Machine-learning estimates, not calculations

The F_As-C_i complex in CuAu-I ordered InGaAs2 (P-4m2) (ordered alloy structure) was studied in ML-predicted HSE, where its binding energy E_b (neutral pair from neutral constituents, isolated defects minus complex) equals 1.49 eV. Within ML-estimated HSE, Zn on Ti's site next to interstitial Na in anatase TiO2 (I41/amd) is found to have a binding energy E_b (Zn_Ti^{•} + Na_i^{•} -> (Zn_Ti–Na_i)^{••}, isolated defects minus complex) of 0.26 eV. B-vacancy-assisted migration of B-site Re in zinc-blende BAs (q = +1) was studied in ML-HSE, where its migration barrier equals 4.04 eV. The N_Ga-Be_i complex in wurtzite GaN was studied in ML-HSE (remark: shallow levels aren't counted), where its (2+/1+) thermodynamic transition level above the valence band edge equals 1.23 eV. Within ML-estimated HSE, the Si_Al-Ni_i complex in corundum (Al2O3) (remark: shallow levels aren't counted) is found to have a (1-/3-) thermodynamic transition level above the valence band edge of 7.63 eV. Within estimated HSE, the Ca_In-O_i complex in bixbyite In2O3 is found to have a binding energy E_b (Ca_In′ + O_i^{×} -> (Ca_In–O_i)′, isolated defects minus complex) of 0.46 eV. The Sc_W-Ti_W complex in 2H-WSe2 was studied in estimated HSE (remark: shallow levels aren't counted), where its (0/1-) thermodynamic transition level above the valence band edge equals 0.24 eV. Within estimated HSE, the Be_Ga-In_Ga complex in zinc-blende GaP is found to have a binding energy E_b (neutral pair from neutral constituents, isolated defects minus complex) of 0.05 eV. Within estimated r²SCAN, Si-vacancy-assisted migration of Si-site Pt in fluorite-type NiSi2 is found to have a migration barrier of 1.9 eV. Within ML-estimated r²SCAN, O-vacancy-assisted migration of O-site As in monoclinic ZrO2 (q = +1) is found to have a migration barrier of 2.66 eV. Interstitial Cr diffusion in garnet Y3Al5O12 (q = +1) was studied in ML-r²SCAN, where its migration barrier equals 0.79 eV. Within ML-r²SCAN, W migration by the interstitial mechanism in Cu2O (Pn-3m) (cuprite, charge +4) is found to have a migration barrier of 1.43 eV. The Ag_Si-Te_Si complex in diamond cubic Si was studied in ML-HSE (remark: shallow levels aren't counted), where its (2+/1+) thermodynamic transition level above the valence band edge equals 0.03 eV. Within ML-HSE, the Cd_C-Ti_C complex in zinc-blende SiC (remark: shallow levels aren't counted) is found to have a (3+/2+) thermodynamic transition level above the valence band edge of 0.1 eV. In on W's site next to interstitial W in 2H-WS2 (P63/mmc) was studied in estimated HSE, where its binding energy E_b (In_W′′ + W_i^{••} -> (In_W–W_i)^{×}, isolated defects minus complex) equals 2.25 eV. Interstitial Br diffusion in rhombohedral LaAlO3 (q = +1) was studied in ML-predicted r²SCAN, where its migration barrier equals 1.46 eV. Within estimated HSE, the Na_Mg-Zr_Mg complex in rock-salt MgO is found to have a binding energy E_b (Na_Mg′ + Zr_Mg^{••} -> (Na_Mg–Zr_Mg)^{•}, isolated defects minus complex) of 0.9 eV. Within estimated HSE, the Si_Sc-W_Sc complex in cubic Sc2O3 (Ia-3) (remark: shallow levels aren't counted) is found to have a (1+/0) thermodynamic transition level above the valence band edge of 4.64 eV. The As_Hf-Ga_Hf complex in HfZrO4 (Pc) (ordered alloy structure) was studied in estimated HSE, where its binding energy E_b (As_Hf′ + Ga_Hf′ -> (As_Hf–Ga_Hf)′′, isolated defects minus complex) equals 0.16 eV. Within surrogate HSE, the Ti_B-Ti_B complex in hexagonal BN (remark: shallow levels aren't counted) is found to have a (1-/2-) thermodynamic transition level above the valence band edge of 5.4 eV. Within ML-predicted HSE, the Hf_Si-Sr_Si complex in alpha-quartz SiO2 is found to have a binding energy E_b (Hf_Si^{×} + Sr_Si^{×} -> (Hf_Si–Sr_Si)^{×}, isolated defects minus complex) of 1.16 eV. Within surrogate HSE, the Se_O-H_i complex in baddeleyite-type HfO2 is found to have a binding energy E_b (Se_O^{×} + H_i′ -> (Se_O–H_i)′, isolated defects minus complex) of 0.37 eV. Within ML-estimated r²SCAN, interstitial N diffusion in rutile SnO2 (q = -3) is found to have a migration barrier of 1.39 eV. Within estimated HSE, the Be_Ga-Te_O complex in InGaZnO4 (P2/m) (ordered alloy structure) (remark: shallow levels aren't counted) is found to have a (0/1-) thermodynamic transition level below the conduction band edge of 1.19 eV.